Rough figures, taken from calculations and perturbed at random

α-Al2O3, Ca occupying one Al site immediately neighbouring a single N atom replacing O
functional: approximate HSE06
binding energy (positive if they attract) (Ca_Al(-1) + N_O(0) → Ca_Al–N_O(-1)): -0.47 eV

orthorhombic Si2N2O, F_O-V_N pair
functional: approximate HSE06
remark: F_O–v_N(0) can rearrange into a lower defect; F_O–v_N can rearrange into a lower defect; v_N(0) can rearrange into a lower defect; v_N can rearrange into a lower defect
complex binding energy with E_F at mid-gap: 1.2 eV

m-ZrO2, hafnium in place of one zirconium atom next to hafnium on the zirconium site
functional: approximate HSE06
charge-neutral pair binding energy: 0.24 eV

2H-WSe2 (P63/mmc), V_Se vacancy beside substitutional oxygen on the selenium sublattice
functional: approximate HSE06
Fermi-level-dependent binding energy at the valence band's top: 0.19 eV